ML-r²SCAN predicts that the (1-12) surface of Ba2Zn4GaRhO10 (space group P-1) has an ionization energy of 4.74 eV. ML-r²SCAN predicts that a (001)-oriented AgCs2NbS4 surface (space group No. 70) has an ionization energy of 4.72 eV. ML-r²SCAN predicts that a (001)-oriented Cu3Hf2O7 surface (space group No. 139) has an ionization energy of 6.19 eV. ML-r2SCAN+rVV10 predicts that a (100)-oriented Cl6H6PbS2 surface (space group No. 198) has an ionization energy of 7.31 eV. ML-r²SCAN gives a (101)-oriented Dy2GdNa3O18Si6 surface (space group No. 62) (remark: 4f levels left out) an ionization energy of 5.43 eV. ML-r²SCAN gives a (010)-oriented B10NSe3 surface (space group No. 8) an ionization energy of 5.24 eV. ML-r²SCAN gives a (021)-oriented AlGeHgO6Sc surface (space group No. 47) an ionization energy of 6.89 eV. ML-r2SCAN+D4 predicts that a (012)-oriented F3SSe2ThY2 surface (space group No. 59) has an ionization energy of 4.13 eV. ML-r²SCAN gives a (01-15)-oriented Al2LaNdO6 surface (space group No. 155) (remark: 4f levels left out) an ionization energy of 6.48 eV. ML-r²SCAN gives a (100)-oriented O3Rb2Ti surface (space group No. 8) an ionization energy of 3.61 eV. ML-r²SCAN predicts that a (001)-oriented Al2Hg2O6Sr surface (space group No. 139) has an ionization energy of 5.36 eV. ML-r2SCAN+U predicts that a (110)-oriented BFeNi2O5 surface (space group No. 63) has an ionization energy of 5.65 eV. ML-r²SCAN predicts that a (010)-oriented La2MgO6Si surface (space group No. 14) has an ionization energy of 6.04 eV. ML-r²SCAN predicts that a (100)-oriented Ag3RbSe2 surface (space group No. 12) has an ionization energy of 4.22 eV. ML-r²SCAN gives a (010)-oriented AlNbO4 surface (space group No. 13) an ionization energy of 7.53 eV. ML-r²SCAN predicts that a (010)-oriented AsB2P surface (space group No. 26) has an ionization energy of 4.95 eV. ML-r²SCAN gives a (100)-oriented ordered Ba0.2Sr0.8S surface (space group No. 139) an ionization energy of 4.61 eV. ML-r2SCAN+U predicts that a (101)-oriented CdO6V2 surface (space group No. 2) has an ionization energy of 7.98 eV. ML-r²SCAN predicts that a (111)-oriented Au2La2O10Y3 surface (space group No. 64) has an ionization energy of 4.85 eV. ML-r2SCAN+rVV10 gives a (0001)-oriented GeS4Sb2 surface (space group No. 166) an ionization energy of 5.84 eV. ML-r2SCAN+rVV10 gives a (331)-oriented Cl6Cs2LiSb surface (space group No. 225) an ionization energy of 6.02 eV. ML-r²SCAN predicts that a (110)-oriented AgHgMoO4 surface (space group No. 74) has an ionization energy of 5.92 eV. ML-r²SCAN gives a (11-1)-oriented Cs3O3Sc surface (space group No. 14) an ionization energy of 2.46 eV. ML-r2SCAN+rVV10 predicts that the (201) surface of Ba2BiFeSe5 (space group Pnma) has an ionization energy of 4.72 eV.